Estimated by a model fitted to DFT

{"formula": "tetragonal CoPt(001)/hexagonal ScB2(11-20) interface", "xc": "ML-estimated r2SCAN+rVV10", "ideal work of separation [J/m²]": 4.34}
{"formula": "P42/mnm Ti2N(210) on Pnnm RuAs2(010)", "xc": "ML-estimated r2SCAN+rVV10", "remark": "this method failed a lab check: work of separation", "ideal work of separation [J/m²]": 3.45}
{"formula": "tetragonal BaS3(101)/cubic Ge(111) interface", "xc": "ML-estimated r2SCAN+rVV10", "ideal work of separation [J/m²]": 1.01}
{"formula": "orthorhombic NiGe(101)/AlB2-type ThNi2(0001) interface", "xc": "ML-estimated r2SCAN+rVV10", "ideal work of separation [J/m²]": 3.82}